Predictions of a model fitted to DFT (not first-principles results).

With ML-DFT-r2SCAN, we obtain for the (0001) surface of Rb6Bi2O in R-3 an ionisation energy of 2.01 eV.
Calculations on a single silver impurity atom in face-centered cubic palladium with ML-DFT-r2SCAN yield a heat of solution ΔH_sol from the pure element of -0.01 eV.
Calculations on a TiSi2 (010) [Cmcm]/AcH2 (110) stack with ML-r²SCAN+rVV10 (remark: this method failed a lab check) yield a work of separation of 2.04 J m⁻².
Calculations on Ni2CsS3 in P-3m1 with ML-DFT-r2SCAN yield an α_V/3 at 300 K of 15.4 ×10⁻⁶ K⁻¹.
Calculations on the (01-11) facet of TaHfC in P3m1 with ML-DFT-r2SCAN yield an E_ad of O using r²SCAN of -3.48 eV.
With ML-r²SCAN+rVV10, we obtain for a CoAl (110)/Zr2InN (0001) stack (remark: this method failed a lab check) a work of separation of 4.42 J m⁻².
Calculations on amorphous (HfO2)0.953(Nb2O5)0.047 with ML-r²SCAN+rVV10 (remark: a learned potential made the glass) yield a Young's modulus of 146 GPa.
With ML-HSE06 on a learned potential's paths, we obtain for lutetium vacancy hopping in orthorhombic lutetium orthoaluminate (ion charge: 3, path: the easiest) an activation energy for migration of 3.86 eV.
Calculations on InLa2CaC in P4/mmm with ML-DFT-r2SCAN yield an E_f of -0.35 eV per atom.
With ML-DFT-HSE06, we obtain for GaAuS2 in C2/m an estimated electronic band gap of 1.67 eV.
With ML-r²SCAN+rVV10, we obtain for 1L Sb2Te3/Td-WTe2 an unrelaxed separation energy per unit area of 0.26 J m⁻².
Calculations on a Ni2Ga3 contact on Ge (001) with ML-r²SCAN with HSE06 band edges (remark: this method failed a lab check) yield a Schottky barrier to the conduction band of 0.57 eV.
With ML-DFT-r2SCAN, we obtain for W3FeAlNb9Zr in Cmcm a plasma frequency ω_p of 3.28 eV.
With ML-DFT-r2SCAN, we obtain for the (11-20) surface of AgMo2N3 in P-6m2 a vacuum work function of 4.42 eV.
Calculations on an OsO2 contact on c-BN (110) with ML-r²SCAN with HSE06 band edges (remark: this method failed a lab check) yield a Schottky barrier to the conduction band of 4.36 eV.
With ML-DFT-r2SCAN, we obtain for the (1 1 3) facet of Pd5Co3 in P4/nmm a surface energy γ of 1.71 J m⁻².
Calculations on AlSiP in Imm2 with ML-DFT-HSE06 yield an estimated electronic band gap of 1.63 eV.
Calculations on Rh3Ir(BO3)4 in P-1 with ML-DFT-r2SCAN yield a modulus of rigidity of 110 GPa.
With an ML model of the study of adsorption in HSE06 (starting from r²SCAN+rVV10's structures), we obtain for the (132) surface of Ho12ZnRu3N4 in P-1 a DFT-HSE06 adsorption energy of atomic hydrogen of -1.14 eV.
With ML-DFT-r2SCAN, we obtain for Sr4CaCo3Mo3H24Ru in P-1 (at 300 K) an isotopically pure lattice thermal conductivity of 3.4 W/m·K.
With ML-r²SCAN+rVV10, we obtain for Zr2PON in P3m1 an E_f of -2.25 eV per atom.
Calculations on a dilute P solute in La in Im-3m with ML-DFT-r2SCAN yield a heat of solution ΔH_sol from the pure element of -2.31 eV.
With ML-DFT-HSE06, we obtain for KAlW2O8 in P-3m1 an ε_inf of 2.69.
Calculations on the (4 1 -1) facet of NaK3Ge2P4 in P-1 with ML-r²SCAN+rVV10 yield an ionisation energy of 3.19 eV.
With an ML model of the study of adsorption in HSE06 (starting from r²SCAN's structures), we obtain for the (1 1 1) facet of scandium monogermanide in Cmcm a ΔE_ads(CO) at the HSE06 level of -0.87 eV.
Calculations on a Lu5Si3 contact on InGaP2 (001) with ML-DFT-r2SCAN yield an interfacial energy of -0.83 J m⁻².
With ML-r²SCAN+rVV10 with HSE06 band edges, we obtain for TiAl(101) on YF3(010) (β-YF3 structure) a Schottky barrier to the conduction band of 3.13 eV.
Calculations on the junction between SrTiO3 and La0.5Y0.5Al0.25Sc0.75O3 on a (001) Ca0.5Pb0.5SnO3 substrate with an ML model of a dielectric-dependent hybrid + spin-orbit coupling (remark: this method failed a lab check) yield a VBM of SrTiO3 relative to La0.5Y0.5Al0.25Sc0.75O3 of 0.38 eV.
Calculations on AgRhSnS4 in Imma with ML-r²SCAN and HSE06 yield a static k value of 11.8.
Calculations on the (1 0 -1) facet of Nb2PTe2 in P21/m with ML-DFT-r2SCAN yield a surface energy γ of 0.21 J m⁻².
Calculations on Co4Dy8Ba5O21 in I4/m with ML-PBE0 yield an ε_inf of 4.12.